ML-r2SCAN+rVV10 gives amorphous Y<sub>2</sub>O<sub>3</sub>-SiO<sub>2</sub>-Al<sub>2</sub>O<sub>3</sub> (35 mol% Y<sub>2</sub>O<sub>3</sub> and 10.9 mol% Al<sub>2</sub>O<sub>3</sub>, balance SiO<sub>2</sub>) (remark: a learned potential made the glass) a Young's modulus (Y) of 101 GPa.
ML-r2SCAN+rVV10 gives amorphous Si48Al41Y11 oxide (remark: a learned potential made the glass) a Young's modulus (Y) of 92 GPa.
ML-r2SCAN+rVV10 predicts that amorphous Al<sub>0.58</sub>B<sub>0.3</sub>Si<sub>0.12</sub>O<sub>0.95</sub>N<sub>0.41</sub> (remark: a learned potential made the glass) has a Young's modulus (Y) of 143 GPa.
ML-r2SCAN+rVV10 predicts that amorphous Ba73Si23Te4 oxide (remark: a learned potential made the glass) has a Young's modulus (Y) of 44.0 GPa.
ML-r2SCAN+rVV10 predicts that amorphous Ge<sub>52</sub>Te<sub>20</sub>As<sub>18</sub>Sb<sub>10</sub> (remark: a learned potential made the glass) has a Young's modulus (Y) of 43.1 GPa.
ML-r2SCAN+rVV10 predicts that amorphous Si<sub>0.67</sub>N<sub>0.11</sub>H<sub>0.22</sub> (density 2.547 g/cm³) (remark: a learned potential made the glass) has a Young's modulus (Y) of 128 GPa.
ML-r2SCAN+rVV10 gives amorphous B<sub>2</sub>O<sub>3</sub>/SrO-doped SiO<sub>2</sub> (19 mol% B<sub>2</sub>O<sub>3</sub> and 3.6 mol% SrO) (remark: a learned potential made the glass) a Young's modulus (Y) of 48.2 GPa.
ML-r2SCAN meta-GGA gives amorphous Fe<sub>72</sub>Cu<sub>12</sub>Co<sub>10</sub>Ge<sub>6</sub> (remark: a learned potential made the glass; the modulus is about 15% above a fully relaxed glass's) a Young's modulus (Y) of 137 GPa.
ML-r2SCAN+rVV10 predicts that amorphous MgO-doped HfO<sub>2</sub> (15 mol% MgO) (remark: a learned potential made the glass) has a Young's modulus (Y) of 150 GPa.
ML-r2SCAN+rVV10 predicts that amorphous Sn74Zn15Si11 oxide (remark: a learned potential made the glass) has a Young's modulus (Y) of 116 GPa.
ML-r2SCAN+rVV10 predicts that amorphous BaO-SiO<sub>2</sub>-WO<sub>3</sub>-Ta<sub>2</sub>O<sub>5</sub> (23.7 mol% SiO<sub>2</sub>, 17.5 mol% WO<sub>3</sub> and 3.1 mol% Ta<sub>2</sub>O<sub>5</sub>, balance BaO) (remark: a learned potential made the glass) has a Young's modulus (Y) of 43.9 GPa.
ML-r2SCAN+rVV10 gives amorphous Y34Sn28Se38 (remark: a learned potential made the glass) a Young's modulus (Y) of 49.3 GPa.
ML-r2SCAN+rVV10 gives amorphous V88P12 oxide (remark: a learned potential made the glass) a Young's modulus (Y) of 57 GPa.
ML-r2SCAN+rVV10 gives amorphous H<sub>54</sub>Nb<sub>46</sub> (density 1.605 g/cm³) (remark: a learned potential made the glass) a Young's modulus (Y) of 109 GPa.
ML-r2SCAN+rVV10 gives amorphous Ge<sub>67</sub>Se<sub>19</sub>As<sub>14</sub> (remark: a learned potential made the glass) a Young's modulus (Y) of 56 GPa.
ML-r2SCAN meta-GGA predicts that amorphous Ni<sub>51</sub>Co<sub>32</sub>B<sub>17</sub> (remark: a learned potential made the glass; the modulus is about 15% above a fully relaxed glass's) has a Young's modulus (Y) of 144 GPa.